At the ML-DFT-r2SCAN level, Na₄CuSeO₈ in Ama2 shows an ε∞ (r2SCAN) of 2.99.